Source of all values: a machine-learned model estimating the named method's output, not calculations or measurements. Some random noise has been added.

With the ML-predicted r²SCAN+rVV10 functional, the relaxed work of separation (impurity left on the energetically preferred surface) for V-terminated SrVO3(001) covered first with 8.2e14 O atoms per square centimetre and then with Ag(001) (remark: this method has passed no lab check, and failed one on pairs that react) works out to 1.7 J/m^2.
Question: For Cu(111) on ZrO2-terminated BaZrO3(001) with H at an areal density of 12.3 nm^-2 trapped beneath the film (remark: this method failed a lab check: a work of adhesion's change between two substrates), what is the impurity-modified work of separation in ML-predicted r²SCAN+rVV10? Answer: 0.8 J/m^2.
The value we adopt for the ML-predicted DFT (r2SCAN) relaxed separation energy per unit area of the Pt(111)/α-cristobalite-type SiO2(101) junction incorporating F at a dose of 1.1e15 cm^-2 (remark: not checked against measurements) is about 0.47 J/m^2.
The short answer is that the ML-predicted DFT (r2SCAN) work of separation (relaxed, with the impurity staying on whichever surface gives the lower energy) for Y2Si2O7(110) coated with Mo(110), with P at 0.73 monolayer coverage at the boundary (remark: not checked against measurements) is 0.4 J/m^2.
Next is Co(0001)/Li3PO4(110) with 13.0 atoms of C per square nanometre between film and substrate (remark: this method failed a lab check: a work of adhesion's change between two substrates), where ML-predicted r²SCAN+rVV10 puts the relaxed work of separation (impurity left on the energetically preferred surface) at 0.22 J/m^2.
The ML-predicted r²SCAN+rVV10 number for the relaxed separation work (lower of the values for leaving the impurity on the film or on the substrate) of the Zn(0001)/Ti-terminated Ti2AlC(0001) stack with N at a dose of 1.2e15 cm^-2 between the layers (remark: this method has passed no lab check, and failed one on pairs that react) is about 1.9 J/m^2.
What does ML-predicted r²SCAN+rVV10 give for the work of adhesion (energy per area to part the interface into relaxed surfaces, leaving the impurity where the energy is lower) of the Fe(110)-on-MoB(112) interface carrying 6.9e14 C atoms per square centimetre (remark: this method has passed no lab check, and failed one on pairs that react)? 3.33 J/m^2.
System: the Mo(110)/AlPO4(10-12) junction incorporating Mn at a coverage of 0.44 ML (remark: not checked against measurements); functional: ML-predicted DFT (r2SCAN); relaxed separation work (lower of the values for leaving the impurity on the film or on the substrate): 1.22 J/m^2.
For the CuAu(101)/4H-type SiC(10-10) stack with 0.20 ML of Cl between the layers (remark: this method failed its lab check), the relaxed film-substrate work of separation expected from ML-predicted r²SCAN+rVV10 is 1.17 J/m^2.
For reference, the ML-predicted DFT (r2SCAN) work of separation (relaxed separated slabs minus the joined interface, per unit area, with the impurity on its preferred side) for CuAu(101) bonded to rock salt-type TaN(110) with H at 0.17 monolayer coverage in between (remark: not checked against measurements) is 1.8 J/m^2.
